ML estimates (not calculations).

Calculations on the (31-1) surface of Zr2Ti2N3 in C2/m with ML-RPBE yield a ΔE_H (RPBE) of -0.65 eV.
Calculations on Ba migration by the vacancy mechanism in BaO in Pbcm (charge: 2, path: the easiest) with ML-r²SCAN+rVV10 on a learned potential's paths yield a diffusion barrier of 0.96 eV.
Calculations on PbTiO3/Ag0.5K0.5TaO3 grown on LSAT(001) with an ML model of a dielectric-dependent hybrid + SOC (remark: this method failed a lab check) yield a conduction band offset E_c(second layer) − E_c(first layer) of 0.21 eV.
With ML-r²SCAN, we obtain for a dilute Cu impurity in body-centered cubic niobium a solution energy E_sol (elemental solute reference) of 0.46 eV.